{"compound": "melt-quenched amorphous Ta0.76Al0.24O1.846N0.276", "method": "an ML model of a learned potential", "density [g/cm³]": 6.1}
{"compound": "melt-quenched amorphous (Y2O3)0.786(SrO)0.214", "method": "an ML model of a learned potential", "density [g/cm³]": 4.7}
{"compound": "amorphous Si41La32Mg16Al11 oxide", "method": "an ML model of a learned potential", "density [g/cm³]": 4.0}
{"compound": "amorphous Al45Si35Ta20 oxide", "method": "an ML model of a learned potential", "density [g/cm³]": 3.6}
{"compound": "melt-quenched amorphous La0.79Si0.21O0.802N0.535", "method": "an ML model of a learned potential", "density [g/cm³]": 5.6}
{"compound": "amorphous As38Sb10S52", "method": "an ML model of a learned potential", "density [g/cm³]": 3.4}
{"compound": "melt-quenched amorphous (SrO)0.533(TeO2)0.356(La2O3)0.061(Al2O3)0.05", "method": "an ML model of a learned potential", "density [g/cm³]": 4.6}
{"compound": "melt-quenched amorphous (GeO2)0.974(Sc2O3)0.026", "method": "an ML model of a learned potential", "density [g/cm³]": 3.2}
{"compound": "amorphous Ge53Sb9S38", "method": "an ML model of a learned potential", "density [g/cm³]": 4.1}
{"compound": "melt-quenched amorphous Ga21Si7Se72", "method": "an ML model of a learned potential", "density [g/cm³]": 4.1}
{"compound": "melt-quenched amorphous (Al2O3)0.459(MgO)0.496(Ta2O5)0.045", "method": "an ML model of a learned potential", "density [g/cm³]": 3.4}
{"compound": "melt-quenched amorphous Sb17Se22S61", "method": "an ML model of a learned potential", "density [g/cm³]": 3.4}